{"compound": "Ra₃Hf₂Nb₆SeN₁₄", "space_group": "No. 2", "method": "ML-DFT (r2SCAN)", "hole mass [m_e]": 1.90}
{"compound": "NaTaO2", "space_group": "P63/mmc", "method": "ML-r2SCAN+rVV10, quasi-harmonic to first order", "mean linear thermal expansion at 300 K by r2SCAN [10⁻⁶/K]": 8.5}
{"compound": "Mg6TiO8", "space_group": "Fm-3m", "system": "Fe on Mg's site, in the growth that favours it most", "method": "ML-r2SCAN with HSE06 band edges", "remark": "further charges may be stable", "formation energy with Fermi level in mid gap [eV]": 0.11}
{"compound": "Fd-3m Ge(100) on Cmc21 Ag2GeS3(010)", "method": "ML-r2SCAN+rVV10 with HSE06 band edges", "valence offset (film less substrate) [eV]": 1.00}